Values estimated by a neural network for known or invented materials (not calculations)

| crystal | space group | theory | lowest plasmon energy [eV] |
|---|---|---|---|
| In6C5 | C2/m, No. 12 | ML-DFT (r2SCAN) | 12.2 |
| Zr3MoC4 | R-3m, No. 166 | ML-DFT (r2SCAN) | 18.2 |
| Ba2Ge4ZnAl3 | P-4m2, No. 115 | ML-DFT (r2SCAN) | 12.6 |
| La2NiGe | Amm2, No. 38 | ML-DFT (r2SCAN) | 12.4 |
| LaAu2SiAl | P-31m, No. 162 | ML-DFT (r2SCAN) | 13.1 |
| La6Co2Al | Immm | ML-DFT (r2SCAN) | 11.1 |
| Zr3AuRh12 | P4/mmm, No. 123 | ML-DFT (r2SCAN) | 10.2 |
| Co3As | I-4, No. 82 | ML-DFT (r2SCAN) | 20.0 |
| ScWGe2 | Pnma, No. 62 | ML-DFT (r2SCAN) | 19.1 |
| LaTaVIr2 | I-4m2, No. 119 | ML-DFT (r2SCAN) | 13.2 |
| NdRu2Si2 | I4/mmm, No. 139 | ML-DFT (r2SCAN) | 16.8 |
| Sr7Zn2In17Ag6Rh2 | R3m, No. 160 | ML-DFT (r2SCAN) | 10.9 |